Calculated results with some random noise added

Compound & Symmetry & Case & Functional & Remark & Result \\
\hline
wurtzite GaN & P63mc & As_N-Ca_Ga pair & approximate HSE06 & As_N–Ca_Ga can rearrange into a lower defect & position of the +2/+1 level above the VBM 0.35 eV \\
alpha-quartz SiO2 & P3221 & Hf on Si's site next to interstitial O & approximate HSE06 & Hf_Si–O_i(+1) is lower with its parts further apart & transition level above valence band (+2/+1) 1.57 eV \\
rock-salt MgO & - & nearest-neighbour pair of an empty O lattice site and the N-on-O substitution & approximate HSE06 & - & thermodynamic +2/+1 level above the valence band 1.06 eV \\
HfO2 & Pca21 & C replacing an O atom next to a H interstitial & approximate HSE06 & - & E(+3/+1) − E_VBM 2.93 eV \\
hexagonal La2O3 & - & nearest-neighbor pair of an oxygen atom at an interstitial site and yttrium on the lanthanum site & approximate HSE06 & - & +2/0 level relative to the VBM 1.34 eV \\
wurtzite ZnO & P63mc & vacant Zn site & approximate HSE06 & - & E(-1/-2) − E_VBM 1.06 eV \\
wurtzite BeO & P63mc & vacant O site & approximate HSE06 & - & +2/+1 level relative to the VBM 3.99 eV \\
wurtzite AlN & - & Hf on the Al sublattice in the first coordination shell of Si occupying one Al site & approximate HSE06 & the host may rearrange around Hf_Al–Si_Al(-2) & ε(-1/-2) above the valence band maximum 5.3 eV \\
monoclinic ZrO2 & P21/c & vacant O site directly beside the N-on-O substitution & approximate HSE06 & N_O–v_O(+6) may not be converged & energy of the +6/+4 transition above the valence band top 0.82 eV \\
silicon & - & interstitial C next to interstitial C & approximate HSE06 & - & transition level above valence band (0/-1) 0.91 eV \\
β-Ga2O3 & - & Ge on Ga's site next to Mg on Ga's site & approximate HSE06 & - & +1/0 ionization level above the VBM 0.46 eV \\
zinc-blende GaAs & F-43m & Ga monovacancy and substitutional S on the As site on neighbouring sites & approximate HSE06 & - & 0/-1 ionization level above the VBM -0.06 eV \\
zircon (ZrSiO4) & - & single P atom replacing Si as a nearest neighbour of N occupying one O site & approximate HSE06 & - & ε(+2/+1) referenced to the valence band edge 1.17 eV \\
zircon-type HfSiO4 & - & substitutional aluminum on the silicon sublattice & approximate HSE06 & - & +1/0 charge-state transition energy above the VBM 0.08 eV \\
2H-WSe2 & - & 1NN complex of Ta substituting for W with a single N atom replacing Se & approximate HSE06 & - & transition level above valence band (-1/-2) 0.41 eV \\
β-Si3N4 & - & B on the Si sublattice adjacent to the Mg_Si substitutional defect & approximate HSE06 & the host may rearrange around B_Si–Mg_Si(+1) & transition level for +1/0 relative to the VBM 0.07 eV \\
diamond-cubic Ge & Fd-3m & nearest-neighbor pair of an O atom at an interstitial site and interstitial F & approximate HSE06 & - & ε(+1/-1) − E_V 0.07 eV \\
zinc-blende ZnSe & F-43m & Li on Zn's site next to a vacancy of Se & approximate HSE06 & - & transition level above valence band (+1/-1) 1.21 eV \\
Hf0.5Zr0.5O2 in hafnia's polar orthorhombic form, with Hf and Zr in alternate (001) planes & - & C occupying one O site immediately neighbouring the N_O substitutional defect & approximate HSE06 & the host may rearrange around C_O–N_O(+7); C_O–N_O(+7) may not be converged; C_O–N_O(+5) may not be converged; a level of C_O–N_O may be missing & energy of the +7/+5 transition above the valence band top 0.54 eV \\
cubic Y2O3 & Ia-3 & zinc in place of one yttrium atom & approximate HSE06 & the host may rearrange around Zn_Y(+1); the host may rearrange around Zn_Y(+2) & energy of the +2/+1 transition above the valence band top -0.28 eV \\
α-Al2O3 & - & interstitial O next to C at a site normally held by Al & approximate HSE06 & some electrons of C_Al–O_i(-5) may be the host's own; C_Al–O_i(-5) may not be converged; C_Al–O_i(-7) is lower with its parts further apart; the host may rearrange around C_Al–O_i(-7); some electrons of C_Al–O_i(-7) may be the host's own; C_Al–O_i(-7) may not be converged & -5/-7 charge-state transition energy above the VBM 6.93 eV \\
zinc-blende SiC & - & one C atom in place of a host Si atom and C occupying one Si site on neighbouring sites & approximate HSE06 & - & transition level for +2/+1 relative to the VBM 0.04 eV \\
zinc-blende GaP & - & first-neighbour pair formed by O occupying one P site and Mg occupying one Ga site & approximate HSE06 & - & thermodynamic 0/-1 level above the valence band 1.94 eV \\
tetragonal SrTiO3 & - & V_O defect immediately neighbouring a vacant Ti site & approximate HSE06 & sensitive to the host's soft mode; the perfect host can distort, which the reference lacks; the host may rearrange around v_O–v_Ti(+1) & thermodynamic +1/-2 level above the valence band 1.12 eV \\
fluorite CaF2 & - & V_Ca-V_F pair & approximate HSE06 & - & thermodynamic charge transition level (-1/-2) from the valence band 9.61 eV \\
rhombohedral LaAlO3 & - & substitutional Mg on the Al site as a nearest neighbour of the La monovacancy & approximate HSE06 & the host may rearrange around Mg_Al–v_La(0) & transition level above valence band (0/-3) 1.26 eV \\
CuAu-type InGaAs2 & - & complex of a Zn atom occupying a Ga site and a vacant As site, an ordered alloy & approximate HSE06 & - & (+2/0) level measured from the valence band maximum -0.03 eV \\
crystalline InGaZnO4, with Ga and Zn ordered in rows & - & Al_Ga-V_In pair & approximate HSE06 & the host may rearrange around Al_Ga–v_In(0); Al_Ga–v_In(-2) can rearrange into a lower defect; Al_Ga–v_In can rearrange into a lower defect & transition level above valence band (0/-2) 1.63 eV \\
cubic Sc2O3 & Ia-3 & substitutional N on the O sublattice & approximate HSE06 & - & ε(+2/0) above the valence band maximum 2.16 eV \\
bixbyite In2O3 & - & Mo in place of one In atom next to a H interstitial & approximate HSE06 & - & transition level above valence band (+3/+2) 2.25 eV \\
2H-MoS2 & - & nearest-neighbor pair of a sulfur vacancy and tantalum at a molybdenum site & approximate HSE06 & at or just beyond a band edge in HSE06 & transition level above valence band (0/-1) -0.11 eV \\
zinc-blende BN & - & C_B-O_N complex & approximate HSE06 & - & position of the +1/0 level above the VBM 4.04 eV \\